A fitted model's guesses for real and hypothetical materials (not simulated directly).

crystal; space group; method; IR intensity of the most intense mode [km/mol]
MoRbF5; C2/c; ML-r²SCAN+U and HSE06; 705
Si5Ge3Pd2O20; Cc; ML-DFT-r2SCAN; 3293
Mg3TeSe2; Cc; ML-r²SCAN+rVV10 and r²SCAN; 334
KH3FPO4; Pna2_1; ML-DFT-r2SCAN; 3361
Zn2AuSbO6; Cm; ML-r²SCAN+rVV10 and r²SCAN; 1114
CdCuRbSiS4; I-4; ML-DFT-r2SCAN; 947
Sn2Al2RaO8; P-3; ML-DFT-r2SCAN; 3204
V2LuAg3O8; P-3m1; ML-DFT-r2SCAN; 6290